Predictions of a model fitted to DFT for known or invented materials (not simulated directly):

With ML-r2SCAN+rVV10, we obtain for Te₂Cd₃Bi₃ in Pmmm an absorption of a small sphere in water (400 to 700 nm) of 12.6 μm²/μm³.

Calculations on RbSbMo₂S₆ in P2₁ with ML-r2SCAN+rVV10 yield a minimum lattice thermal conductivity of 0.524 W/(m K).

With ML-r2SCAN+rVV10, we obtain for La₄Al₃Te in I4/mmm an interband ε2 (3 eV) of 10.9.

Calculations on Mg2Br3Cl in C2/m with ML-r2SCAN with spin–orbit coupling yield a r2SCAN gap with the coupling of 5.30 eV.

With ML-r2SCAN meta-GGA, we obtain for CrFe4SiP2 in I4/mcm a plasmonic quality −ε1/ε2 at 633 nm of 0.00.

With ML-r2SCAN+rVV10, we obtain for a-WPH (atomic ratio W:P:H = 22:46:32, mass density 2.088 g cm⁻³) (remark: a learned potential made the glass; the potential biases the coordination) a mean coordination of 4.3.

With ML-r2SCAN with HSE06 band edges, we obtain for lanthanum at the barium position (La_Ba) in Ba₃Pt₂ZrO₉ in P6₃/mmc (remark: further charges may be stable) a transition level below conduction band (+1/0) of 1.11 eV.

With ML-r2SCAN meta-GGA, we obtain for Ba₈Na₁₂Ta₃NbN₁₆ in P1̄ a vibrational free energy (298 K) of 3 meV/atom.